Estimates, from a fitted model

Columns: ML-estimated heat of formation [eV/at.]; ML-estimated shear modulus [GPa]; ML-estimated Debye temperature [K]; ML-estimated room-temperature thermal conductivity [W/m·K]
Ga$_{0.7}$Sn$_{0.3}$Pd [P2$_1$3]: -0.61 45.8 277 24.6
Co$_{1.35}$Al$_{1.65}$O$_4$: -2.6 90 666 7.7
Mg3CoNi2: -0.14 43.9 392 43.7
GdY2: -0.09 23.7 208 8.4
In$_2$Mn$_3$S$_{12}$Sn$_3$: -0.75 26.0 266 1.47
C$_4$Cl$_4$O$_6$Pb: -1.0 8.5 198 1.19
As$_2$Mo$_2$O$_9$: -1.7 23.6 313 2.64
Be$_2$O$_4$Pb: -2.1 75 477 7.4